Estimated by a model fitted to DFT

Crystal  Symmetry  System  Method  Migration barrier [eV]
polar orthorhombic hafnium(IV) oxide  Pca21  V_{Hf}-mediated Lu_{Hf} diffusion, q=-5  ML-HSE06 hybrid DFT  2.96